ML-r2SCAN + SOC gives C9H11AlO2S (space group #149) a linear spin-splitting coefficient of the conduction band of 0.0537 eV Å.
ML-r2SCAN meta-GGA gives GaNi2Sn8 (space group #12) a stiffness matrix element C33 of 94 GPa.
ML-r2SCAN meta-GGA predicts that Co2Hf6N (space group #14) has a cohesive energy of 6.43 eV per atom.
ML-r2SCAN meta-GGA gives Mg2NiSn6 (space group Cmmm) a stiffness matrix element C44 of 20.5 GPa.
ML-r2SCAN meta-GGA predicts that Zn2Al14TaHf2 (space group #62) has a R(650 nm) of 63.8 %.
ML-r2SCAN meta-GGA predicts that Sc5In2Bi (space group I4/mmm) has a root mean square (RMS) electron velocity on the Fermi surface of 2.88 ×10⁵ m/s.
ML-r2SCAN + SOC predicts that InMnCl2 (space group #12) has a valence-band linear Rashba/Dresselhaus spin-splitting coefficient of 0.0000 eV Å.
ML-r2SCAN+U predicts that CrCa2BaO5 (space group #140) has a vibrational free energy F_vib at T = 1000 K of -268 meV atom⁻¹.
ML-r2SCAN meta-GGA predicts that Au4MgY (space group #123) has a solar absorptivity of the opaque material of 35.0 %.
ML-r2SCAN meta-GGA gives Al2La4N (space group #141) a lowest bulk plasmon energy of 11.2 eV.
ML-r2SCAN meta-GGA predicts that As2F3 (space group #14) has a calculated density of 3.61 g/cm3.
ML-r2SCAN meta-GGA predicts that In6Mg4Y2La2Ca (space group #74) has a density of states at the Fermi level of 0.431 per eV per atom.
ML-r2SCAN+rVV10 gives IrInLi2S4 (space group #166) (temperature: 300 K) a median group velocity vg of the heat carriers of 2.67 km/s.
ML-r2SCAN meta-GGA gives a neutral Y vacancy in YGaGeO5 (space group Pbam) (Y-rich) a ΔM_net of 1.10 Bohr magnetons.
ML-r2SCAN shifted to the HSE06 gap predicts that Rb2UAs2O9 (space group Pmmn) has a direct absorption edge (α = 10 μm⁻¹) of 5.49 eV.
ML-r2SCAN meta-GGA predicts that ZnMgS2 (space group #115) has a largest shear piezoelectric strain coefficient of 6.9 pC/N.